| compound | space group | case | theory | remark | result |
|---|---|---|---|---|---|
| Y2C (0001) (R-3m)/Ge2As2Te5 (0001) (P-3m1) | - | - | ML-r2SCAN+rVV10 with HSE06 band edges | this method failed a lab check | n-type Schottky barrier height -0.13 eV |
| Ta2Si on ZnTe(110) | - | - | ML-r²SCAN | - | specific interface energy γ_i 1.58 J/m^2 |
| Zr8O15 | P1 | - | ML-r2SCAN+U | - | hole effective mass m_p* 3.6 m₀ |
| YAg (100) (Pm-3m)/BaSe (100) (Fm-3m) | - | - | ML-r2SCAN+rVV10 with HSE06 band edges | this method failed a lab check | n-type Schottky barrier height 0.13 eV |
| CdIn2SnO6 | R3 | interstitial cadmium (Cd_i) diffusion, ion charge: 2, path: the easiest | ML-HSE06 on a learned potential's paths | - | migration barrier 1.05 eV |
| PtO2 (010) (Pnnm)/LiAlSi (100) (F-43m), fit 2 | - | - | ML-r2SCAN+rVV10 | this method failed a lab check | separation work 4.69 J/m^2 |
| F-43m SiC(110) on Pmn21 Ag3AsS4(010) | - | - | ML-r2SCAN+rVV10 with HSE06 band edges | - | valence-band offset (SiC minus Ag3AsS4) -0.64 eV |
| amorphous Fe73Ta17Nb10 | - | - | ML-r²SCAN | a learned potential made the glass | per-atom formation energy 0.14 eV atom⁻¹ |
| melt-quenched amorphous silicon aluminum oxynitride (Si0.77Al0.23O1.641N0.162) | - | - | an ML model of a learned potential | - | density ρ 2.38 g/cc |
| YFeC2(001) surface | Amm2 | - | ML-r²SCAN | - | work function 2.22 eV |
| amorphous Si86Co14 oxynitride with 55% N | - | - | ML-r2SCAN+rVV10 | a learned potential made the glass | Young's modulus E 168 GPa |
| Zr5Ir4(011) surface | Pnma | - | ML-r²SCAN | - | work function 3.59 eV |
| MgCdAs4 | P21/c | (100) surface | ML-r²SCAN | - | IP 4.54 eV |
| Ba2ZnO3 (001) (C2/c)/OsAl2 (001) (I4/mmm) heterointerface | - | - | ML-r2SCAN+rVV10 with HSE06 band edges | - | valence-band offset (Ba2ZnO3 minus OsAl2) -3.28 eV |
| Li4ThBi2Te | R-3m | - | ML-r2SCAN and r2SCAN+rVV10 | - | static relative permittivity 23.5 |
| BaMgH4 | Cmc21 | - | ML-r²SCAN | - | hole effective mass m_p* 1.03 m₀ |